Machine-learning estimates, not calculations

With estimated r2SCAN+rVV10, we obtain for FeNi(001) on a Mn2Au(001) substrate a work of separation of 3.85 J/m².
With estimated r2SCAN+rVV10, we obtain for AlP(100) on a BaWO4(001) substrate a work of separation of 1.25 J/m².
Calculations on Cu2SnTe3(010) on a Ti5Si3(10-10) substrate with estimated r2SCAN+rVV10 yield a work of separation of 2.18 J/m².
With estimated r2SCAN+rVV10, we obtain for LaMg(110) on a ZrRu(100) substrate a work of separation of 3.99 J/m².
With estimated r2SCAN+rVV10, we obtain for BaAgP(0001) on a CdCl2(0001) substrate a work of separation of 0.41 J/m².
With estimated r2SCAN+rVV10, we obtain for P213 RhSi(100) on Fm-3m TaC(100) a work of separation of 2.78 J/m².
With estimated r2SCAN+rVV10, we obtain for Nb2Se3(10-1) on an YGa2(0001) substrate a work of separation of 2.04 J/m².
Calculations on Li(100) on an YPt3(110) substrate with estimated r2SCAN+rVV10 yield a work of separation of 3.51 J/m².
Calculations on YMg(111) on a CdTe(111)A substrate with estimated r2SCAN+rVV10 (remark: this method failed a lab check: work of separation) yield a work of separation of 1.93 J/m².
With estimated r2SCAN+rVV10, we obtain for Ti5Si3(10-10) on a TlI(001) substrate (remark: this method failed a lab check: work of separation) a work of separation of 1.41 J/m².
With estimated r2SCAN+rVV10, we obtain for Y2BiO2(101) on a ZrSiSe(001) substrate a work of separation of 0.79 J/m².
With estimated r2SCAN+rVV10, we obtain for Cu3Sn(001) on a W2C(111) substrate a work of separation of 3.29 J/m².
With estimated r2SCAN+rVV10, we obtain for HoTl(110) on a tetragonal MoO2(100) substrate a work of separation of 2.41 J/m².
With estimated r2SCAN+rVV10, we obtain for CaO2(001) on a CsPbF3(100) substrate a work of separation of 0.66 J/m².
With estimated r2SCAN+rVV10, we obtain for Fm-3m LaMg3(111) on C2/m Ta2Te3(20-1) a work of separation of 1.26 J/m².
With estimated r2SCAN+rVV10, we obtain for V5Si3(110) on a Nb3Sn(110) substrate a work of separation of 4.96 J/m².